Calculated results with some random noise added

{"compound": "monoclinic HfO2", "system": "complex formed by interstitial lithium and a hafnium-site vacancy (Li_i–V_Hf)", "method": "approximate HSE06", "remark": "the host may rearrange around v_Hf–Li_i(+2); a lower state of v_Hf–Li_i(+2) may be missing; v_Hf(+1) can rearrange into a lower defect; the host may rearrange around v_Hf(+1); a lower state of v_Hf(+1) may be missing", "pairing energy for (V_Hf-Li_i)^2+ from V_Hf^1+ + Li_i^1+ (energy released on pairing) [eV]": 1.7}